A fitted model's guesses:

Calculations on the lanthanum palladium tin silicide La$_2$Pd$_3$Sn$_4$Si [P$\bar{4}$m2] with ML-r²SCAN yield a maximum plasma frequency of 4.26 eV.

With ML-r²SCAN, we obtain for Au1 C2 Cl1 V4 [P$\bar{6}$m2] a maximum plasma frequency of 3.63 eV.

With ML-r²SCAN, we obtain for As3 Pt1 Sr2 Zn4 [P$\bar{4}$m2] a maximum plasma frequency of 4.21 eV.

With ML-r²SCAN, we obtain for the scandium indium platinum germanide Sc$_3$In$_3$PtGe$_2$ [P$\bar{6}$2m] a maximum plasma frequency of 3.18 eV.

Calculations on Y2Cu3AuGa4 [P-4m2] with ML-r²SCAN yield a maximum plasma frequency of 6.12 eV.

With ML-r²SCAN, we obtain for V$_3$Ag$_2$In$_3$ intermetallic [Cmcm] a maximum plasma frequency of 2.81 eV.

Calculations on Ga4 Nb2 Ni5 Pt11 Zn2 [P4/mmm] with ML-r²SCAN yield a maximum plasma frequency of 3.01 eV.

Calculations on TcNi$_6$Ga intermetallic [P4/mmm] with ML-r²SCAN yield a maximum plasma frequency of 3.30 eV.